Machine-learning estimates.

We ran ML-r2SCAN on Ca3Ga2S6 (I4/mmm, no. 139) and found that its polaron binding energy Ep (holes) is 85 meV.
We ran ML-r2SCAN on MgAlGaSnO6 (P-421m, no. 113) and found that its polaron binding energy Ep (holes) is 390 meV.
When NaSrBiSe3 (P21/m, no. 11) is calculated with ML-r2SCAN+rVV10 and r2SCAN, the polaron binding energy Ep (holes) is 64 meV.
When Ba3TeS2 (P21/c, no. 14) is calculated with ML-r2SCAN+rVV10 and r2SCAN, the polaron binding energy Ep (holes) is 71 meV.
When Ca2Cd3Cu10Ge5S10O10 (C2, no. 5) is calculated with ML-r2SCAN, the polaron binding energy Ep (holes) is 78 meV.
When FrHoSe2 (R-3m) is calculated with ML-r2SCAN, the polaron binding energy Ep (holes) is 51 meV.
When Sc12TiO20 (I23, no. 197) is calculated with ML-r2SCAN, the polaron binding energy Ep (holes) is 299 meV.
We ran ML-r2SCAN+rVV10 and r2SCAN on GaSe2 (P1, no. 1) and found that its polaron binding energy Ep (holes) is 27.8 meV.
When KCuHfTe3 (Cmcm, no. 63) is calculated with ML-r2SCAN, the polaron binding energy Ep (holes) is 19.0 meV.
We ran ML-r2SCAN+U on Sr2Nb2VPO12 (P21/c, no. 14) and found that its polaron binding energy Ep (holes) is 410 meV.
We ran ML-r2SCAN on ZrOP (P4/nmm) and found that its polaron binding energy Ep (holes) is 31 meV.
When BiGaO3 (P21/c, no. 14) is calculated with ML-r2SCAN, the polaron binding energy Ep (holes) is 217 meV.
We ran ML-r2SCAN on Ba3Zr2Se7 (I4/mmm, no. 139) and found that its polaron binding energy Ep (holes) is 53 meV.
We ran ML-r2SCAN on Cd3SeS2 (Cc, no. 9) and found that its polaron binding energy Ep (holes) is 37 meV.
When CdCu5O5 (Aea2, no. 41) is calculated with ML-r2SCAN, the polaron binding energy Ep (holes) is 60 meV.
We ran ML-r2SCAN+rVV10 and r2SCAN on C7H12N2O3 (P-1, no. 2) and found that its polaron binding energy Ep (holes) is 238 meV.
We ran ML-r2SCAN+rVV10 and r2SCAN on NaGaTe2 (I-42d, no. 122) and found that its polaron binding energy Ep (holes) is 18.9 meV.
When GeTaO4 (C2/c, no. 15) is calculated with ML-r2SCAN, the polaron binding energy Ep (holes) is 289 meV.
When CsLaSe2 (R-3m, no. 166) is calculated with ML-r2SCAN+rVV10 and r2SCAN, the polaron binding energy Ep (holes) is 67 meV.
When CrPd2O7 (P21, no. 4) is calculated with ML-r2SCAN, the polaron binding energy Ep (holes) is 44 meV.
We ran ML-r2SCAN on Be3Al2N4 (C2/c, no. 15) and found that its polaron binding energy Ep (holes) is 206 meV.
We ran ML-r2SCAN on MnCuTcO4 (C2/m, no. 12) and found that its polaron binding energy Ep (holes) is 107 meV.
We ran ML-r2SCAN on MgCa3Sn2 (Pmc21, no. 26) and found that its polaron binding energy Ep (holes) is 8.7 meV.
We ran ML-r2SCAN on Ba2H3Cl (P-3m1, no. 164) and found that its polaron binding energy Ep (holes) is 147 meV.
When FrBaNbS4 (P21/m, no. 11) is calculated with ML-r2SCAN, the polaron binding energy Ep (holes) is 93 meV.
When Mg3Se2S (P-3m1, no. 164) is calculated with ML-r2SCAN+rVV10 and r2SCAN, the polaron binding energy Ep (holes) is 91 meV.
When MgZnSn2As4 (I-4, no. 82) is calculated with ML-r2SCAN, the polaron binding energy Ep (holes) is 5.3 meV.
When Bi2TeSCl2 (P213, no. 198) is calculated with ML-r2SCAN+rVV10 and r2SCAN, the polaron binding energy Ep (holes) is 65 meV.
When Ca3Cd2H8Br2 (P-3m1, no. 164) is calculated with ML-r2SCAN, the polaron binding energy Ep (holes) is 139 meV.
When CdZn2S3 (Cc, no. 9) is calculated with ML-r2SCAN+rVV10 and r2SCAN, the polaron binding energy Ep (holes) is 45 meV.
When K4Sr2MnZnAs4 (P-1, no. 2) is calculated with ML-r2SCAN+rVV10 and r2SCAN, the polaron binding energy Ep (holes) is 54 meV.
When Cu2MgIn2Se5 (Cm) is calculated with ML-r2SCAN, the polaron binding energy Ep (holes) is 15.1 meV.